Estimates, from a fitted model

For each compound: ML-estimated formation energy [eV/atom]; ML-estimated Young's modulus [gigapascals]; ML-estimated Debye temperature [K]
Tb2ZnMo2S2O14: -2.29, 73, 330
IrN<sub>2</sub> (iridium pernitride): 0.24, 514, 593
double perovskite Cs<sub>2</sub>NaErBr<sub>6</sub>: -2.17, 23, 146
Gd5Lu3O12: -3.82, 170, 374
OsPb<sub>2</sub>: 0.27, 90, 163
K5Al3H14: -0.30, 32, 381
LiYH<sub>4</sub>: -0.58, 100, 583
GeAl: -0.05, 100, 349
CsPd<sub>3</sub>: -0.08, 64, 172
HoY<sub>2</sub>: -0.08, 62, 210
RuIrS<sub>4</sub>: -0.60, 240, 426
BaSe<sub>2</sub>Cl<sub>10</sub>: -1.05, 17, 159
Ag<sub>3</sub>BiS<sub>3</sub> (R3c): -0.21, 23, 131
SrY<sub>2</sub>F<sub>8</sub>: -4.41, 110, 406
PtMnO2: -1.38, 170, 362
Co<sub>2</sub>TiO: -1.21, 210, 444
BaAs: -1.21, 48, 198
KSc<sub>3</sub>NbF<sub>15</sub>: -3.86, 61, 353
HZnN: -0.26, 80, 400
Ag12P4S13: -0.24, 24, 161
Yb<sub>2</sub>Sc<sub>15</sub>Ge<sub>19</sub>: -0.85, 140, 364
EuReRb2: 0.22, 11, 90.6
AsNCl<sub>2</sub>: -0.28, 14, 154
HfSc<sub>2</sub>: -0.10, 90, 276
TaV7Ir3O26: -2.03, 78, 326
ZrB (zirconium monoboride) (Pm-3m): -0.81, 290, 567
Gd4Si3: -0.81, 110, 283
Eu<sub>2</sub>MoO<sub>2</sub>: -2.36, 140, 317
LiYb<sub>4</sub>FeO<sub>8</sub>: -3.20, 160, 398
Zr<sub>2</sub>Cu<sub>3</sub>Ga<sub>4</sub>: -0.48, 180, 369
FeI<sub>3</sub> (iron(III) iodide): -0.30, 20, 120
ZnH<sub>2</sub> (zinc hydride): 0.04, 39, 326